Values estimated by a neural network for known or invented materials.

1. R-3c Ni$_3$C (01-12) contact on P4/nmm SrHI (001): ML-r2SCAN+rVV10 with HSE06 band edges (remark: this method failed a lab check) barrier height Φ$_{Bn}$ 1.18 eV
2. P63/mmc Mg(0001) on F-43m GaP(110): ML-r2SCAN+rVV10 with HSE06 band edges (remark: this method failed a lab check) barrier height Φ$_{Bn}$ 1.16 eV
3. R-3m PdCoO$_2$ (0001) contact on Pm-3m CsBr (110): ML-r2SCAN+rVV10 with HSE06 band edges (remark: this method failed a lab check) barrier height Φ$_{Bn}$ 1.72 eV
4. Cmcm HfGe$_2$ (010) contact on P6$_3$/mmc BN (0001): ML-r2SCAN+rVV10 with HSE06 band edges (remark: this method failed a lab check) barrier height Φ$_{Bn}$ 1.75 eV
5. P-3m1 Co$_2$AlSi$_2$ (01-11) contact on P6$_3$/mmc LaSeF (10-10): ML-r2SCAN+rVV10 with HSE06 band edges (remark: this method failed a lab check) barrier height Φ$_{Bn}$ 0.56 eV
6. Fm-3m Pb (111) contact on Pnma BaCu$_2$Se$_2$ (100), coincidence cell 2: ML-r2SCAN+rVV10 with HSE06 band edges (remark: this method failed a lab check) barrier height Φ$_{Bn}$ 0.90 eV
7. I4/mcm Hf$_2$Si (101) contact on P6$_3$mc ZnO (10-10): ML-r2SCAN+rVV10 with HSE06 band edges (remark: this method failed a lab check) barrier height Φ$_{Bn}$ -0.15 eV
8. Im-3m Nb (111) contact on P2/c ScTaO$_4$ (110), coincidence cell 2: ML-r2SCAN+rVV10 with HSE06 band edges (remark: this method failed a lab check) barrier height Φ$_{Bn}$ 1.24 eV
9. P63/mmc Re(0001) on R3m ZrCl2(0001): ML-r2SCAN+rVV10 with HSE06 band edges (remark: this method failed a lab check) barrier height Φ$_{Bn}$ 0.95 eV
10. Fm-3m TaN(100) on R-3m B6As(0001): ML-r2SCAN+rVV10 with HSE06 band edges (remark: this method failed a lab check) barrier height Φ$_{Bn}$ 1.65 eV
11. Fd-3m YNi2(110) on Pnma SrCaSn(100), fit 3: ML-r2SCAN+rVV10 with HSE06 band edges (remark: this method failed a lab check) barrier height Φ$_{Bn}$ 0.21 eV
12. Fm-3m YSe(100) on I-42d CuPN2(101): ML-r2SCAN+rVV10 with HSE06 band edges (remark: this method failed a lab check) barrier height Φ$_{Bn}$ 1.85 eV
13. P63/mmc Mg(0001) on Fm-3m Na2Te(111): ML-r2SCAN+rVV10 with HSE06 band edges (remark: this method failed a lab check) barrier height Φ$_{Bn}$ 0.97 eV
14. Pm-3m HoRh (110) contact on P-3m1 SrMg$_2$As$_2$ (10-11): ML-r2SCAN+rVV10 with HSE06 band edges (remark: this method failed a lab check; 4f levels left out) barrier height Φ$_{Bn}$ 0.44 eV
15. Immm Nb$_3$B$_4$ (011) contact on R-3 CaPtF$_6$ (10-11): ML-r2SCAN+rVV10 with HSE06 band edges (remark: this method failed a lab check) barrier height Φ$_{Bn}$ 1.19 eV
16. Pmmn Cu$_3$Al (001) contact on F-43m ErNiSb (110): ML-r2SCAN+rVV10 with HSE06 band edges (remark: this method failed a lab check; 4f levels left out) barrier height Φ$_{Bn}$ 0.17 eV
17. Fm-3m Pt(110) on Pmc21 AlGaN2(010) [wurtzite (10-10)], fit 3: ML-r2SCAN+rVV10 with HSE06 band edges (remark: this method failed a lab check) barrier height Φ$_{Bn}$ 2.54 eV
18. Pm-3m NbRh$_3$ (110) contact on Ia-3d Y$_3$Al$_5$O$_{12}$ (100): ML-r2SCAN+rVV10 with HSE06 band edges (remark: this method failed a lab check) barrier height Φ$_{Bn}$ 1.99 eV
19. Fd-3m SrPd$_2$ (100) contact on Pn-3m Cu$_2$O (110): ML-r2SCAN+rVV10 with HSE06 band edges (remark: this method failed a lab check) barrier height Φ$_{Bn}$ 0.50 eV
20. P6/mmm NbB$_2$ (11-20) contact on Fm-3m PbSe (100): ML-r2SCAN+rVV10 with HSE06 band edges (remark: this method failed a lab check) barrier height Φ$_{Bn}$ -0.23 eV
21. Pm-3m LuPd (110) contact on P6$_3$mc InN (10-10): ML-r2SCAN+rVV10 with HSE06 band edges (remark: this method failed a lab check) barrier height Φ$_{Bn}$ -0.77 eV
22. Im-3m V (110) contact on P2$_1$/m PbTi$_3$O$_7$ (001), coincidence cell 2: ML-r2SCAN+rVV10 with HSE06 band edges (remark: this method failed a lab check) barrier height Φ$_{Bn}$ 0.53 eV
23. I4/m Th5Te4(100) on P-43m Cu3VS4(110): ML-r2SCAN+rVV10 with HSE06 band edges (remark: this method failed a lab check) barrier height Φ$_{Bn}$ 0.61 eV
24. Imma BaAg$_2$ (112) contact on P2$_1$/c ZrO$_2$ (11-1): ML-r2SCAN+rVV10 with HSE06 band edges (remark: this method failed a lab check) barrier height Φ$_{Bn}$ 0.76 eV